Machine-learning estimates, not calculations

ML-HSE06 predicts that the (Se(Si)–Na(i)) defect complex in silicon-I (remark: shallow levels aren't counted) has a transition level ε(1+/0) measured from the VBM of 1.06 eV.